A fitted model's guesses for materials that may not exist (not simulated directly)

According to ML-r²SCAN, the (112) LuAlO3 surface (No. 74) has an ionization energy of 6.7 eV. At the ML-r²SCAN level, the (10-2) BaMg2O3 surface (No. 4) shows an ionization energy of 3.8 eV. At the ML-LDA level, the (101) LaNi6W3N11 surface (No. 2) shows an ionization energy of 4.8 eV. At the ML-r²SCAN level, the (10-14) HYO2 surface (No. 166) shows an ionization energy of 5.7 eV. At the ML-r2SCAN+rVV10 level, the (20-1) surface of AlPSe (C2/m) shows an ionization energy of 5.3 eV. According to ML-r²SCAN, the (100) LaN surface (No. 225) has an ionization energy of 2.8 eV. At the ML-r²SCAN level, the (100) Nd4SnO7 surface (No. 100) (remark: 4f levels left out) shows an ionization energy of 4.4 eV. At the ML-r2SCAN+rVV10 level, the (111) Tl2B12H12 surface (No. 202) shows an ionization energy of 6.9 eV.